Estimates for ideal, clean interfaces

## Pm-3m NbIr3(110) on Pm-3m SrTiO3(110)
ML-estimated r²SCAN+rVV10 results
remark: this method failed a lab check: work of separation
ideal work of separation: 2.39 J m⁻²

## NiSi₂(110)/SrO(100) stack
ML-estimated r²SCAN+rVV10 results
remark: this method failed a lab check: work of separation
ideal work of separation: 1.03 J m⁻²

## CoSi(100)/LiO(10-12) stack
ML-estimated r²SCAN+rVV10 results
remark: this method failed a lab check: work of separation
ideal work of separation: 3.19 J m⁻²

## Pm-3n V3Si(110) on I41md NbAs(001)
ML-estimated r²SCAN+rVV10 results
ideal work of separation: 4.84 J m⁻²

## Cmcm TiSi2(021) on Fm-3m KBr(110)
ML-estimated r²SCAN+rVV10 results
remark: this method failed a lab check: work of separation
ideal work of separation: 0.3 J m⁻²

## CdSnP₂(110)/KTbS₂(0001) stack
ML-estimated r²SCAN+rVV10 results
ideal work of separation: 0.26 J m⁻²

## YAg(100)/SrMg(100) stack
ML-estimated r²SCAN+rVV10 results
ideal work of separation: 1.93 J m⁻²

## P-4m2 CdZnTe2(001) [zincblende (100)] on F-43m CdSe(110)
ML-estimated r²SCAN+rVV10 results
ideal work of separation: 0.43 J m⁻²

## Fe(110) on a Sb₂O₃(100) substrate
ML-estimated r²SCAN+rVV10 results
remark: this method failed a lab check: a work of adhesion's change between two substrates
ideal work of separation: 0.98 J m⁻²

## NbGa₃(001)/TaN(10-10) [P-62m] stack
ML-estimated r²SCAN+rVV10 results
ideal work of separation: 3.23 J m⁻²

## P42/mnm SnO2(100) on F-43m YNiBi(110)
ML-estimated r²SCAN+rVV10 results
ideal work of separation: 1.79 J m⁻²

## TmIn₃(110)/perovskite CaSnO₃(001) stack
ML-estimated r²SCAN+rVV10 results
remark: this method failed a lab check: work of separation
ideal work of separation: 2.04 J m⁻²

## hexagonal Co(10-11)/NaI(110) stack
ML-estimated r²SCAN+rVV10 results
remark: this method failed a lab check: work of separation
ideal work of separation: 0.76 J m⁻²

## YGa₂(0001)/CeO₂(111) stack
ML-estimated r²SCAN+rVV10 results
remark: this method failed a lab check: work of separation
ideal work of separation: 2.43 J m⁻²

## Ti₂GaC(0001)/TaRu(110) stack
ML-estimated r²SCAN+rVV10 results
ideal work of separation: 5.16 J m⁻²

## Ta₂Si(112)/Nb₃B₂(110) stack
ML-estimated r²SCAN+rVV10 results
ideal work of separation: 5.05 J m⁻²